Task: estimate the ML-r2SCAN shifted to the HSE06 gap result for Ag2Zn5Mg3Li3F28 (C2/c).
Answer: direct absorption coefficient at 589 nm 11.2 per μm